# Output of a DFT surrogate for possibly hypothetical materials (not simulated directly)

CoP4O12 (P-1) by an ML model of an optimally tuned hybrid with spin-orbit coupling => estimated band gap 3.4 eV